# Properties predicted by machine learning for materials that may not exist

Calculations on non-crystalline In17.8Ba15.8W5.9O60.4 with ML-r2SCAN with HSE06's shift (remark: a learned potential made the glass; this method failed a lab check) yield a predicted Tauc gap of 3.66 eV.
Calculations on KRbRh2O4 (P21/m) with ML-r2SCAN yield a shear modulus of 52 GPa.